Machine-learning estimates, not calculations

Within ML-r2SCAN+rVV10, a film of AuSn(0001) on BaAg5(0001) is found to have a separation work of 2 J/m².
Within ML-r2SCAN+rVV10, a film of Au(100) on cubic CuI(111)A (remark: this method failed a lab check: work of separation) is found to have a separation work of 0.9 J/m².
Within ML-r2SCAN+rVV10, the TaSi2(0001)–Ni(111) interface (remark: this method has passed no lab check, and failed one on pairs that react) is found to have an ideal work of separation (W_sep) of 4.7 J/m².
a film of NbIr3(100) on MoB2(10-14) was studied in ML-r2SCAN+rVV10, where its separation work equals 4.6 J/m².
a film of SrN2O6(100) on TiO2(112) [I41/amd] was studied in ML-r2SCAN+rVV10, where its separation work equals 0.4 J/m².
Within ML-r2SCAN+rVV10, a film of WB(112) on NiB(010) is found to have a separation work of 3.3 J/m².
a film of CoSi(111) on β-Co(111) was studied in ML-r2SCAN+rVV10, where its separation work equals 3.7 J/m².
a film of Fe(110) on Fe2B(101) was studied in ML-r2SCAN+rVV10, where its separation work equals 4.4 J/m².
Within ML-r2SCAN+rVV10, Cmcm Nb2B3(010) on Pm-3m RbAu(110) (remark: this method failed a lab check: work of separation) is found to have a separation work of 1.5 J/m².
a film of ZrTe(10-11) on PdGa(110) was studied in ML-r2SCAN+rVV10, where its separation work equals 2.5 J/m².
Within ML-r2SCAN+rVV10, a film of CrO2(101) on TaC(100) is found to have a separation work of 2.2 J/m².
Within ML-r2SCAN+rVV10, I-42d CuGaSe2(101) on I4/mmm Sr4P2O(110) is found to have a separation work of 0.9 J/m².
a film of TiRe(111) on Nb(100) was studied in ML-r2SCAN+rVV10, where its separation work equals 5.6 J/m².
Fm-3m Fe3Al(100) on R-3m Y2C(10-14) was studied in ML-r2SCAN+rVV10, where its separation work equals 2.6 J/m².
a film of Ti5Se4(110) on In(001) was studied in ML-r2SCAN+rVV10, where its separation work equals 0.8 J/m².
Within ML-r2SCAN+rVV10, Fm-3m ScB12(110) on Fd-3m ZrW2(110) is found to have a separation work of 6.5 J/m².